Values estimated by a neural network (not simulated directly):

- PdCu5Ge6 [Cmmm]: ML-r²SCAN real dielectric function ε1(633 nm) -21
- LaSe3 [Pnma]: ML-r²SCAN+rVV10 real dielectric function ε1(633 nm) 0